Properties predicted by machine learning for real and hypothetical materials (not first-principles results)

When CsYSiS4 (space group P212121) is calculated with ML-HSE06, the predicted smallest direct gap including spin–orbit coupling (SOC) is 3.97 eV.